| Crystal | Symmetry | Case | Functional | Remark | Result |
|---|---|---|---|---|---|
| Sc-W compound ScW5 | #65 | - | ML-r2SCAN | - | bulk modulus 247 GPa |
| CaMgS2 | Cmcm | interstitial S, in the growth that favours it most | ML-r²SCAN with HSE06 band edges | further charges may be stable | ΔHf (EF = E_VBM + Eg/2) 1.12 eV |
| strontium titanium oxide (Sr4Ti3O10) | #139 | Ti-site Tm | an ML model of the study of a defect (r²SCAN, against HSE06's band edges) | further charges may be stable | defect formation enthalpy at mid-gap EF under the growth conditions most favourable to the defect 0.95 eV |
| GeRhTe4 | #12 | - | ML-r²SCAN+D4 | - | bulk modulus 47.4 GPa |
| magnesium mercury telluride (Mg3HgTe4) | #215 | Mg vacancy, in the growth that favours it most | ML-r²SCAN+rVV10 with HSE06 band edges | further charges may be stable | ΔHf (EF = E_VBM + Eg/2) 1.58 eV |
| 1L WSi2N4/Cu3Au(111) | - | - | ML-r²SCAN+rVV10 with HSE06 band edges | this method failed a lab check | Schottky barrier Φn 1.38 eV |
| Ba2O7Sb2 | #74 | O-site N | ML-HSE06 | further charges may be stable | acceptor level (1−/0) above Ev 1.84 eV |
| Mg31AsTe24S8 | Cm | - | ML-HSEsol | - | estimated energy gap 1.15 eV |
| magnesium tantalum nitride (Mg3TaN4) | #69 | - | ML-r2SCAN | - | electron-phonon resistivity at 300 K 56 μΩ-cm |
| Mn2SAs | P63/mmc | As and Mn on each other's sites, charge: 0 | ML-r2SCAN | - | ΔE for site exchange of a nearby atom pair 3.44 eV |
| Rh2Si/InAlAs2(110) Schottky contact | - | - | ML-r2SCAN | - | interfacial energy 0.87 J m-2 |
| (410) Br2Cl4TeTl2 surface | #87 | - | ML-r²SCAN+rVV10 | - | surface energy γ 0.20 J m-2 |